Surrogate-model predictions

## orthorhombic Pd₇Se₄(100)/rhombohedral BaTiF₆(101̄0) junction
estimated r2SCAN+rVV10 results
remark: this method failed a lab check: work of separation
work of separation per unit area: 0.33 J m⁻²

## cubic CoSi₂(111)/orthorhombic Al₂TiO₅(010) junction
estimated r2SCAN+rVV10 results
remark: this method failed a lab check: work of separation
work of separation per unit area: 1.15 J m⁻²

## trigonal Co₂AlSi₂(011̄1)/tetragonal WO₃(001) junction
estimated r2SCAN+rVV10 results
remark: this method failed a lab check: work of separation
work of separation per unit area: 1.15 J m⁻²

## Pm-3m FeNi3(111) on Pm-3m LuPd(111)
estimated r2SCAN+rVV10 results
work of separation per unit area: 3.4 J m⁻²

## cubic FeSi(100)/tetragonal LaOBr(001) junction
estimated r2SCAN+rVV10 results
work of separation per unit area: 0.4 J m⁻²

## rhombohedral TlErS₂(0001)/cubic Si(111) junction
estimated r2SCAN+rVV10 results
work of separation per unit area: 0.73 J m⁻²

## Cmcm TaB(111) on Pm-3m YbIn(100)
estimated r2SCAN+rVV10 results
work of separation per unit area: 2.79 J m⁻²

## body-centered tetragonal Pa(101)/tetragonal Ba₂HfS₄(001) junction
estimated r2SCAN+rVV10 results
remark: this method failed a lab check: work of separation
work of separation per unit area: 1.2 J m⁻²

## Immm Ti3B4(001) on P2/c ScNbO4(010)
estimated r2SCAN+rVV10 results
remark: this method failed a lab check: work of separation
work of separation per unit area: 1.9 J m⁻²

## tetragonal SnF₄(001)/rhombohedral RbPrSe₂(101̄4) junction
estimated r2SCAN+rVV10 results
work of separation per unit area: 0.48 J m⁻²

## tetragonal Sn(110)/cubic CoSi₂(111) junction
estimated r2SCAN+rVV10 results
work of separation per unit area: 1.82 J m⁻²

## tetragonal WSi₂(101)/tetragonal Zr₂Si(101) junction
estimated r2SCAN+rVV10 results
work of separation per unit area: 3.76 J m⁻²

## CsCl-type VTc(100)/CsCl-type TbMg(100) junction
estimated r2SCAN+rVV10 results
work of separation per unit area: 3.48 J m⁻²

## trigonal Ti₃O(0001)/tetragonal TaMoN(001) junction
estimated r2SCAN+rVV10 results
work of separation per unit area: 3.39 J m⁻²

## tetragonal NbP(101)/chalcopyrite CuInTe₂(103) junction
estimated r2SCAN+rVV10 results
remark: this method failed a lab check: work of separation
work of separation per unit area: 1.98 J m⁻²

## Cmcm CaAg(001) on P63/mmc Co(0001)
estimated r2SCAN+rVV10 results
work of separation per unit area: 2.4 J m⁻²